Values estimated by a neural network for known or invented materials

We ran ML-r²SCAN with HSE06 band edges on Li substituting for Ca (Li_Ca) in Ca1 Cu2 O4 in I41/a, no. 88 (remark: further charges may be stable) and found that its transition level ε(+/0) measured from the VBM is 0.51 eV. We ran ML-HSE06 on a learned potential's paths on migration of the Tm vacancy in bixbyite thulium(III) oxide (ion charge: 3, path: the easiest) and found that its diffusion energy barrier is 2.56 eV. When O10 Po3 Sn2 in P-421m, no. 113 is calculated with ML-DFT-r2SCAN, the predicted band-gap energy is 2.69 eV. We ran ML-r²SCAN+rVV10 on the Cu(111)/CaZrO3(001) interface (remark: this method failed a lab check) and found that its interface separation energy is 1.10 J m⁻².